Crystal, Symmetry, Functional, Remark, Result
tetragonal K2CuV2O7, No. 113, ML-r²SCAN+rVV10, -, enthalpy of formation -2.25 eV atom⁻¹
two-layer Nb2AgTe4, -, ML-r²SCAN+rVV10, this method failed a lab check, energy per unit area required to separate the layers 0.449 J/m²
orthorhombic Na2BiOCl5, No. 63, ML-HSE, -, high-frequency relative permittivity 2.99
YPt2 on AlN(000-1), -, ML-r²SCAN with HSE06 band edges, this method failed a lab check, n-type Schottky barrier 1.87 eV
a-Al–S (7 at.% Al and 93 at.% S), -, ML-r²SCAN+rVV10, a learned potential made the glass, Young's modulus E 11.6 GPa
Si2HfO6, Pnma, ML-r²SCAN, -, ion-clamped dielectric constant (r²SCAN) 3.02
"Al0.6875Ga0.3125As0.5625P0.4375–Al0.6875Ga0.3125As0.4375P0.5625 heterointerface, pseudomorphic on GaAs(110)", -, ML-HSE06+SOC, this method failed a lab check, valence band offset (Al0.6875Ga0.3125As0.5625P0.4375 relative to Al0.6875Ga0.3125As0.4375P0.5625) 0.04 eV
Ni3N(0001)/CaTiSiO5(100) stack, -, ML-r²SCAN+rVV10, this method failed a lab check, work per unit area to separate the interface into two free surfaces 1.15 J/m²